Compound & Symmetry & Case & Method & Remark & Result \\
\hline
junction between In$_{0.4375}$Ga$_{0.5625}$Sb and In$_{0.5}$Al$_{0.5}$As$_{0.5}$P$_{0.5}$ (substrate: In$_{0.25}$Al$_{0.75}$As(001)) & - & - & ML-HSE06 + spin-orbit coupling & this method failed a lab check & E$_{c}$(In$_{0.5}$Al$_{0.5}$As$_{0.5}$P$_{0.5}$) - E$_{c}$(In$_{0.4375}$Ga$_{0.5625}$Sb) 0.27 eV \\
tantalum nitride (10-11) (P-6m2)/ScPt(111) stack & - & - & ML-r2SCAN+rVV10 & this method failed a lab check & work of separation 3.82 J/m2 \\
dicalcium silicate & I4/mmm & Fe substituting for Ca ($\mathrm{Fe_{Ca}}$) & ML-HSE & further charges may be stable & acceptor level (0/-1) above E$_{v}$ 4.53 eV \\
LiV$_{2}$Zn$_{6}$Fe$_{2}$Ni$_{9}$ & P4mm & - & ML-r²SCAN & - & plasma frequency 3.10 eV \\
PbF$_{4}$ bilayer & - & - & ML-r2SCAN+rVV10 & this method failed a lab check & work of separation 0.437 J/m2 \\
Os3Sb on amorphous ZrO2 & - & - & ML-r²SCAN & a learned potential made the glass; this method failed a lab check & effective work function of the metal on the dielectric 4.57 eV \\
Rb$_{4}$Ba$_{2}$GePbSe$_{8}$ & P2$_{1}$2$_{1}$2$_{1}$ & - & ML-r2SCAN+rVV10 & - & predicted E$_{g}$ 1.25 eV \\
intermetallic Li$_{4}$Bi$_{3}$ & P4/mmm & neutral Bi vacancy defect ($\mathrm{Vac_{Bi}}$), in the bismuth-rich limit & ML-r²SCAN & - & formation enthalpy 0.45 eV \\
gallium niobate & C2/c & Nb-on-Ga antisite ($\mathrm{Nb_{Ga}}$) & ML-DD-RSH-CAM & further charges may be stable & donor level (+1/0) above E$_{v}$ 4.99 eV \\
strontium lanthanum magnesium telluride (Sr$_{3}$La$_{3}$MgTe$_{8}$) & R-3m & - & ML-HSE & - & predicted E$_{g}$ 0.00 eV \\
intermetallic Pd$_{8}$GaBi$_{2}$ & C2/m & - & ML-r²SCAN & - & plasma frequency 4.23 eV \\
calcium cobalt carbide (Ca$_{4}$Co$_{3}$C$_{5}$) & P-1 & - & ML-HSEsol & - & heat of formation -0.10 eV atom⁻¹ \\
amorphous Sb53Y38Na9 oxide & - & - & ML-r2SCAN with HSE06's shift & a learned potential made the glass; this method failed a lab check & predicted band gap energy by the Tauc method 3.64 eV \\
TlScSiSeS$_{3}$ & P2$_{1}$2$_{1}$2$_{1}$ & - & ML-r2SCAN+rVV10 & - & average lattice thermal conductivity κ$_{L}$ at 300 K without isotope scattering (Boltzmann transport equation, r2SCAN) 0.67 W/(m K) \\
Ti9Si7 & I-42m & (103) surface & ML-BEEF-vdW, on RPBE's structures & - & BEEF-vdW adsorption energy of CO -2.69 eV \\
Cs4SrCaV8O24 & P4/nbm & - & ML-r²SCAN & without LO-TO splitting & ω$_{max}$(Γ) 1013 cm-1 \\